GeCdCu2 [Cmcm], (130) surface / ML-r2SCAN / work function Φ: 4.36 eV
amorphous In9Si20Te46Se25 / ML-r2SCAN+rVV10 (remark: a learned potential made the glass) / modulus of elasticity: 16.6 GPa
CuZn(110) deposited on magnesium gallate (001) / ML-r2SCAN+rVV10 with HSE06 band edges / n-type Schottky barrier height: 1.69 eV
ScCrC2 [Pnma] / ML-r2SCAN / bulk modulus: 200 GPa
MgPb3 [I4/mmm], (101) slab / ML-r2SCAN / γ_surf: 0.36 J/m2
calcium monosilicide/amorphous hafnium oxide / ML-r2SCAN (remark: a learned potential made the glass; this method failed a lab check) / WF_eff: 3.27 eV
film of P-62m Pd2Ge(10-10) on Fm-3m titanium carbide (100) / ML-r2SCAN+rVV10 (remark: this method failed a lab check) / work of separation W_sep: 2.45 J/m2
P63/mmc InGaO3(0001) on R-3m RbLaO2(0001) / ML-r2SCAN+rVV10 (remark: this method failed a lab check) / work of separation W_sep: 0.40 J/m2
Li5B3Mo6Pt3Rh10 [Pmmn] / ML-r2SCAN / predicted Eg: 0.00 eV
amorphous Zr53La27Hf20 oxide / ML-r2SCAN+rVV10 (remark: a learned potential made the glass) / modulus of elasticity: 120 GPa
amorphous As20Bi15Sb26S39 / ML-r2SCAN+rVV10 (remark: a learned potential made the glass) / gravimetric density: 4.90 g/cm^3
VNi3Pd2 [Cmmm], Pd and V on each other's sites, charge: 0 / ML-r2SCAN / swap energy ΔE_swap for two nearby atoms: 0.35 eV
Mg2CoSbO6 [P1] / ML-r2SCAN+U / formation energy: -2.12 eV/atom
C8H4F4O [P21/c] / ML-r2SCAN and r2SCAN+rVV10 / optical dielectric constant: 2.69
LaThCo4 [R3m] / ML-r2SCAN / ħω_p: 2.09 eV
sodium niobate/La0.5Bi0.5GaO3 heterojunction on a (001) PrScO3 substrate / an ML model of a dielectric-dependent hybrid + SOC (remark: this method failed a lab check) / CBM of La0.5Bi0.5GaO3 relative to NaNbO3: 1.29 eV
SrZnF4 [I41cd], (100) surface / ML-r2SCAN / VBM depth below vacuum: 7.99 eV
titanium aluminide (101) deposited on niobium monoboride (010) / ML-r2SCAN+rVV10 (remark: this method failed a lab check) / work of separation W_sep: 4.09 J/m2
La3Cd2Sb3O5 [C2/m], (10-2) slab / ML-r2SCAN / work function Φ: 3.53 eV
Li4ZrRuO6 [C2] / ML-r2SCAN / predicted Eg: 0.34 eV
Os3Si4 [I4/mmm], (103) slab / ML-r2SCAN / work function Φ: 4.88 eV
LaMg35ScSe3 [Pm] / ML-r2SCAN / intrinsic resistivity at 300 K: 32.5 μΩ·cm
In0.4375Al0.5625As/In0.6875Al0.3125As on AlP0.75Sb0.25(001) / ML-HSE06 + SOC (remark: this method failed a lab check) / VBM of In0.4375Al0.5625As relative to In0.6875Al0.3125As: -0.23 eV
Y3SnN [Pm-3m], (310) slab / ML-r2SCAN+rVV10 / work function Φ: 3.01 eV